Neural-network predictions for real and hypothetical materials:

At the ML model of the study of a defect (r2SCAN, against HSE06's band edges) level, an Ag interstitial defect in Cd5ZnO6 (space group C2/m, No. 12) (remark: further charges may be stable) shows a defect formation energy (DFE) with EF at the center of the band gap, under defect-favoring growth conditions of 2.19 eV. At the ML model of the study of a defect (r2SCAN, against HSE06's band edges) level, Rh on Na's site in NaB3 (space group P4/mbm) (remark: further charges may be stable) shows a defect formation energy (DFE) with EF at the center of the band gap, under defect-favoring growth conditions of 2.25 eV. At the ML-r2SCAN with HSE06 band edges level, the Cu self-interstitial in chalcopyrite copper aluminum telluride (in the growth that favours it most) (remark: further charges may be stable) shows a defect formation energy at mid-gap of 1.68 eV. According to ML-r2SCAN+rVV10 with HSE06 band edges, Mg at the Sc position in ScOCl (scandium oxychloride) (space group Pmmn, No. 59) (in the growth that favours it most) (remark: further charges may be stable) has a defect formation energy at mid-gap of 0.33 eV. At the ML-r2SCAN with HSE06 band edges level, the N vacancy in Si2ON2 (disilicon dinitride oxide) (space group I4/mmm, No. 139) (in the growth that favours it most) (remark: further charges may be stable) shows a defect formation energy at mid-gap of 3.46 eV. According to ML-r2SCAN with HSE06 band edges, Cl on S's site in RbP2S3 (space group R-3m) (in the growth that favours it most) (remark: further charges may be stable) has a defect formation energy at mid-gap of 1.40 eV. At the ML model of the study of a defect (r2SCAN, against HSE06's band edges) level, interstitial H in CaZrO3 (space group Pnma) (remark: further charges may be stable) shows a defect formation energy (DFE) with EF at the center of the band gap, under defect-favoring growth conditions of 0.75 eV. According to an ML model of the study of a defect (r2SCAN, against HSE06's band edges, with one trapped carrier's self-interaction removed), Au at the Sb position in VSbO4 (vanadium antimonate) (space group Pnna, No. 52) (remark: further charges may be stable) has a defect formation energy (DFE) with EF at the center of the band gap, under defect-favoring growth conditions of 2.11 eV. According to an ML model of the study of a defect (r2SCAN, against HSE06's band edges), a H interstitial defect in Mg3SnGe2N6 (space group Pc, No. 7) (remark: further charges may be stable) has a defect formation energy (DFE) with EF at the center of the band gap, under defect-favoring growth conditions of 0.74 eV. At the ML-r2SCAN with HSE06 band edges level, F at the O position in weberite calcium pyroantimonate (in the growth that favours it most) (remark: further charges may be stable) shows a defect formation energy at mid-gap of -0.40 eV. At the ML model of the study of a defect (r2SCAN, against HSE06's band edges) level, F on S's site in Ga2S3 (space group Cmc21) (remark: further charges may be stable) shows a defect formation energy (DFE) with EF at the center of the band gap, under defect-favoring growth conditions of 0.91 eV. According to ML-r2SCAN+rVV10 with HSE06 band edges, S vacancy in MgGe12B2Te9S7 (space group P-1) (in the growth that favours it most) (remark: further charges may be stable) has a defect formation energy at mid-gap of 1.78 eV. At the ML-r2SCAN with HSE06 band edges level, Ag at the Pt position in PtS-type platinum monoxide (in the growth that favours it most) (remark: further charges may be stable) shows a defect formation energy at mid-gap of 0.61 eV. According to ML-r2SCAN+rVV10 with HSE06 band edges, F at the S position in GeSb4S7 (space group P2_1/m, No. 11) (in the growth that favours it most) (remark: further charges may be stable) has a defect formation energy at mid-gap of 0.30 eV. According to ML-r2SCAN with HSE06 band edges, C at the Se position in IrSbSe (space group P2_13, No. 198) (in the growth that favours it most) (remark: further charges may be stable) has a defect formation energy at mid-gap of 4.20 eV. According to ML-r2SCAN with HSE06 band edges, interstitial H in LiHF2 (space group I4/mcm) (in the growth that favours it most) (remark: further charges may be stable) has a defect formation energy at mid-gap of 1.85 eV.